formula & space group & functional & remark & result \\
\hline
Na$_{3}$In$_{2}$RhO$_{6}$ & C2/m & ML-r²SCAN & - & estimated minimum vertical gap between the valence and conduction bands 2.11 eV \\
HoGa$_{3}$C$_{3}$ & P6$_{3}$/mmc & ML-r²SCAN & - & density-of-states mass m$_{d}$* for holes 0.40 mₑ \\
Dy3LiGeS7 & P63 & ML-r²SCAN & 4f levels left out & estimated minimum vertical gap between the valence and conduction bands 2.68 eV \\
Ca$_{3}$AcPr$_{6}$Ga$_{8}$Ir$_{3}$ & Amm2 & ML-r²SCAN & - & imaginary part of the interband dielectric function at 1.5 eV 23.9 \\